At the ML-HSE06 with spin-orbit coupling where it matters, averaged at 300 K, over all directions level, Se1 Sr1 in Fm-3m shows a mean hole mass in HSE06 of 0.71 mₑ.

At the ML-r2SCAN with HSE06 band edges level, the Sc5Si3/β-Ga2O3 (001) interface (remark: this method failed a lab check) shows an electron barrier of -0.11 eV.

At the ML-r2SCAN+rVV10 level, F-43m ZnS(110) on C2/c Pd5B2(100) (remark: this method failed a lab check) shows a work of separation of 1.41 J/m².

According to ML-r2SCAN+rVV10 with HSE06 band edges, WSi2N4 monolayer supported on Cu3Au (111) (remark: this method failed a lab check) has an electron barrier of 1.38 eV.

At the ML-DFT-r2SCAN level, Cu3LaGa2 in P6/mmm shows a plasma energy in r2SCAN of 5.16 eV.

At the ML-DFT-r2SCAN level, the TaB2/GaAs (001) interface shows an interface energy of 1.34 J/m².

According to ML-DFT-HSE06, S2 Sb1 Tl1 in P2_1/c has an energy of formation of -0.35 eV/atom.

At the ML-r2SCAN+rVV10 with HSE06 band edges level, tetragonal TaMoN (001) on top of rhombohedral GeTe (11-20) (remark: this method failed a lab check) shows an electron barrier of 0.42 eV.

At the ML-DD-RSH-CAM level, substitutional rhodium on the calcium site in Ca2 Mn1 O6 Sn1 in P2_1/c (remark: further charges may be stable) shows a transition level above valence band (+1/0) of 2.95 eV.

According to ML-r2SCAN with hybrid band edges, SiGe covered by Ta0.7Ca0.3O2.05 (remark: a learned potential made the glass; this method failed a lab check) has an electron barrier of 1.43 eV.

According to ML-r2SCAN+rVV10, C10H6B2N4F4 in C2/m has an estimated band gap of 3.27 eV.

According to ML-DFT-r2SCAN, the interface between crystalline W3TaN4 and HfO2 (remark: a learned potential made the glass) has a unrelaxed work of separation of 1.36 J/m².